Rough figures, taken from calculations and perturbed at random.

The conduction band lineup (PbBi2Te4 measured from Bi2Te2S) that approximate r²SCAN+rVV10 with HSE06 band edges assigns to a vertical PbBi2Te4/Bi2Te2S heterostructure of monolayers is 0.1 eV.
Note on Ga-vacancy-assisted migration of Ga-site Ge in GaAs (gallium arsenide) (F-43m, zinc-blende, q = -2): energy at the top of the highest solute-atom jump with approximate hybrid DFT (HSE06) is 2.57 eV.
System: a Σ3(111) grain boundary in Mo with S at interstitial sites 1 and 3; functional: approximate r²SCAN (Ansatz, on a learned potential's structure, mesh ang: 32); ΔE_seg per defect: about -1.94 eV.
When a N-for-O substitution paired with the O vacancy in zircon-type hafnium silicate is treated with approximate hybrid DFT (HSE06), the (1+/2+) thermodynamic transition level above the valence band edge is 1.6 eV.
The entry for P on C's site next to a vacancy of C in C (Fd-3m) records the approximate DFT (r2SCAN) Eb (energy released on pairing) for P_C• + V_C× → (P_C–V_C)• as about 4.0 eV.
The approximate r²SCAN with HSE06 band edges data give the n-type SBH for CaAl2 deposited on BeTe (001) (remark: this method failed its lab check) as 1.45 eV.
For a system consisting of the Si0.15625Ge0.71875Sn0.125/SiSn (6.25% Sn) heterojunction (substrate: Si0.25Ge0.75(001)), the approximate HSE06+SOC conduction band lineup (Si0.9375Sn0.0625 measured from Si0.15625Ge0.71875Sn0.125) is -0.36 eV.
If approximate DFT (r2SCAN) is used for Ta-vacancy-assisted migration of Ta-site Ti in TaN (tantalum nitride) (P-6m2, WC-type), the resulting energy at the top of the highest solute-atom jump is about 2.61 eV.
The value we adopt for the approximate DFT (r2SCAN) (1−/2+) thermodynamic transition level above the valence band edge of antisite Ga on the Zn sublattice paired with the Zn vacancy in InGaZnO4 (IGZO) (P2/m, an ordered alloy) (remark: the host may rearrange around Ga_Zn–v_Zn(+2); a lower state of Ga_Zn–v_Zn(+2) may be missing) is -0.6 eV.
The approximate r²SCAN+rVV10 with HSE06 band edges number for the conduction band lineup (SrF2 measured from ZrO2) of Fm-3m SrF2(111) on P42/nmc ZrO2(101) is about 0.6 eV.
Note on migration of the Au interstitial in Y3Al5O12 (YAG) (Ia-3d, garnet, q = +1): migration barrier in all three dimensions with approximate hybrid DFT (HSE06) is about 0.63 eV.
Next is a Ga-for-Al substitution paired with a Zr-for-Al substitution in corundum (alumina), where approximate DFT (r2SCAN) puts the Eb (energy released on pairing) for Ga_Al× + Zr_Al′ → (Ga_Al–Zr_Al)′ at 1.1 eV.
With the approximate r²SCAN+rVV10 functional, the rigid work of separation for monolayer ZrS3 on Cu(110) (remark: the sheet didn't stay whole) works out to about 2.29 J/m².
In the case of Mg2La deposited on ZnO (10-10) (remark: this method failed its lab check), the p-type SBH from approximate r²SCAN with HSE06 band edges is 2.3 eV.
Note on substitutional In on Ge or Si sites at the Ge/Si(111) interface (1.95×10¹⁴ per cm²): interface segregation energy E_seg with respect to bulk Ge with approximate DFT (r2SCAN) is 0.1 eV.
Checked the approximate hybrid DFT (HSE06) interface segregation energy E_seg with respect to bulk Ge for substitutional Te on Ge or Si sites at the Ge/Si(001) interface (1.69×10¹⁴ per cm²) and got -0.1 eV.
